Output of a DFT surrogate for known or invented materials.

ML-r2SCAN+U run on triclinic LiMn(CO3)2 (P-1), at T = 300 K finished: isotopically pure lattice thermal conductivity = 4.9 W m-1 K-1
ML-r2SCAN run on NiIrAs (P-62m), (10-10) surface finished: surface energy = 1.36 J/m2
ML-r2SCAN run on zirconium-cobalt-calcium metallic glass (71 at.% Zr, 20 at.% Co and 9 at.% Ca) (remark: a learned potential made the glass) finished: energy of formation from the elements = 0.07 eV atom⁻¹
ML-r2SCAN run on hexagonal NbGaFe2Te2 (P-6m2), (10-10) surface plane finished: surface energy = 0.57 J/m2
ML-r2SCAN run on rhombohedral MgCo2Sn4 (R-3m), (0001) surface plane finished: Ead of N using r²SCAN = 0.69 eV
ML-r2SCAN run on hexagonal FeNiGa (P63/mmc), (10-13) surface plane finished: workfunction = 4.49 eV
ML-r2SCAN run on rhombohedral Pd2Te7 (R-3) finished: shear elastic modulus = 21.3 GPa
ML-r2SCAN+rVV10 with HSE06 band edges run on 1L-phosphorene contacted by Ir (110) (remark: this method failed a lab check) finished: n-type Schottky barrier height = 0.52 eV
ML-r2SCAN run on hexagonal CaPd3Ge2 (P6/mmm), (10-12) surface plane finished: workfunction = 4.11 eV
ML-r2SCAN+rVV10 with HSE06 band edges run on Cu(001) on Li2O(110) (antifluorite structure) finished: n-type Schottky barrier height = 3.50 eV
ML-r2SCAN run on orthorhombic Sc4PS3 (P222), (011) surface plane finished: workfunction = 3.00 eV
ML-PBEsol run on rhombohedral Rb4IrO6 (R-3c), (11-20) surface plane finished: surface energy = 0.26 J/m2